Estimates for ideal, clean interfaces

formula & theory & remark & W_sep [J/m²] \\
\hline
Ga(111) covered by SrHg(100) & ML-estimated r2SCAN+rVV10 & - & 1.93 \\
Rh(111) on Nb2C(01−12) (anti-CdI2 structure) & ML-estimated r2SCAN+rVV10 & this method has passed no lab check, and failed one on pairs that react & 4.47 \\
Sc(0001)/Hf-terminated SrHfO3(101) stack & ML-estimated r2SCAN+rVV10 & this method failed a lab check: a work of adhesion's change between two substrates & 1.95 \\
Pm-3m Sr3SnO(100) on P63/mmc NiSb(10-10) & ML-estimated r2SCAN+rVV10 & - & 1.52 \\
ZnGa2Te4(100) covered by LaPd3(100) & ML-estimated r2SCAN+rVV10 & this method failed a lab check: work of separation & 1.89 \\
WN(0001) covered by Co2Si(001) & ML-estimated r2SCAN+rVV10 & - & 5.89 \\
CoGa(111) covered by YSi(111) & ML-estimated r2SCAN+rVV10 & - & 3.47 \\
Bi2O2Te(103) covered by Mo(111) & ML-estimated r2SCAN+rVV10 & this method failed a lab check: work of separation & 2.36 \\
Nb2O5(100) covered by AlB2-type YSi2(10-11) & ML-estimated r2SCAN+rVV10 & this method failed a lab check: work of separation & 0.98 \\
CuInSe2(103) covered by KAuO2(001) & ML-estimated r2SCAN+rVV10 & - & 0.43 \\
InP(110) covered by AgAlSe2(101) & ML-estimated r2SCAN+rVV10 & - & 0.6 \\
YNi2(111) covered by Tc(0001) & ML-estimated r2SCAN+rVV10 & - & 3.58 \\